Estimated by a model fitted to DFT

At the surrogate r2SCAN level, the Ba_Zr–V_Zr complex, q = -6 in ZrO2 (monoclinic) shows a hopping barrier for long-range diffusion of 2.96 eV.
According to ML-estimated HSE06, one P atom in place of a host Al atom as a nearest neighbour of the C-on-N substitution in wurtzite AlN (remark: shallow levels aren't counted) has a CBM-referenced depth of ε(+2/+1) of 5.49 eV.
At the ML-estimated HSE06 level, B on the Zr site paired with substitutional Ga on the Zr sublattice in HfZrO4 (Pc) (an ordered alloy) (remark: shallow levels aren't counted) shows a thermodynamic +1/0 level above the valence band of 0.78 eV.
According to ML-estimated HSE06, a vacant Se site beside Na on the W site in 2H-WSe2 (remark: shallow levels aren't counted) has a transition level above valence band (+1/0) of 0.02 eV.